These calculated values have been blurred a little, so none is exact

compound, symmetry, case, theory, remark, result
3C-SiC, -, complex of a phosphorus-for-silicon substitution and a silicon monovacancy, approximate hybrid DFT (HSE06), P_Si–v_Si can rearrange into a lower defect; v_Si can rearrange into a lower defect, "E_b (P_{Si}^+ + V_{Si}^- + e⁻ → (P_{Si}–V_{Si})^-, energy released on pairing) 1.39 eV"
m-HfO2, -, complex of a fluorine-for-oxygen substitution and an indium-for-hafnium substitution, approximate hybrid DFT (HSE06), -, (0/2-) thermodynamic transition level above the valence band edge 5.1 eV
alpha-Al2O3, R-3c, complex of a calcium-for-aluminum substitution and an yttrium-for-aluminum substitution, approximate hybrid DFT (HSE06), -, (+/0) thermodynamic transition level above the valence band edge 0.25 eV